Machine-learning estimates, not calculations

Q: What does ML-predicted r2SCAN+rVV10 give for a Li(110)/BaWO4(112) junction (remark: this method failed a lab check: work of separation)?
A: The interfacial work of separation is 0.9 J m⁻².

Q: What does ML-predicted r2SCAN+rVV10 give for a β-W(111)/CaMg2Bi2(0001) junction (remark: this method failed a lab check: work of separation)?
A: The interfacial work of separation is 2.6 J m⁻².

Q: What does ML-predicted r2SCAN+rVV10 give for a Pb(100)/AlInAs2(100) [zincblende (110)] junction (remark: this method failed a lab check: work of separation)?
A: The interfacial work of separation is 0.7 J m⁻².

Task: estimate the ML-predicted r2SCAN+rVV10 result for a LaTaO4(001)/GaAs(110) junction.
Answer: interfacial work of separation 0.8 J m⁻²

Q: What does ML-predicted r2SCAN+rVV10 give for Fm-3m Ir(100) on Fm-3m YPo(100)?
A: The interfacial work of separation is 3.4 J m⁻².

Q: What does ML-predicted r2SCAN+rVV10 give for a rhombohedral Al2O3(0001)/AgI(111)A junction?
A: The interfacial work of separation is 0.7 J m⁻².

Task: estimate the ML-predicted r2SCAN+rVV10 result for a CuS(0001)/NbBO4(100) junction (remark: this method failed a lab check: work of separation).
Answer: interfacial work of separation 0.6 J m⁻²

Q: What does ML-predicted r2SCAN+rVV10 give for a MgCu2(111)/Re(10-11) junction?
A: The interfacial work of separation is 4.1 J m⁻².

Q: What does ML-predicted r2SCAN+rVV10 give for a TaS2(0001)/ThRh3(100) junction?
A: The interfacial work of separation is 2.7 J m⁻².

Q: What does ML-predicted r2SCAN+rVV10 give for a Ti3AlN(100)/monoclinic Ga2O3(100) junction (remark: this method failed a lab check: work of separation)?
A: The interfacial work of separation is 2.5 J m⁻².

Q: What does ML-predicted r2SCAN+rVV10 give for a hexagonal Co(0001)/Mo2B(211) junction?
A: The interfacial work of separation is 4.8 J m⁻².

Q: What does ML-predicted r2SCAN+rVV10 give for a TaSi2(0001)/trigonal GeO2(10-11) junction (remark: this method failed a lab check: work of separation)?
A: The interfacial work of separation is 2.4 J m⁻².